ML-DFT-r2SCAN predicts that In3Sc4 (P6/mmm, #191) has a reflectivity (633 nm) of 54.2 %.
ML-r2SCAN+rVV10 gives Al2AsGeK (P6_3mc, #186) (at T = 300 K) a median τ of heat-carrying phonons of 10.1 ps.
ML-r2SCAN+rVV10 predicts that Cd2P2O7 (C2/c) has a magnetization M of 0.000 μB per atom.
ML-r2SCAN+rVV10 predicts that Cl4H6Ir2SSe (P2_1/c, #14) has an effective mass of electrons along the crystallographic c axis of 1.19 m0.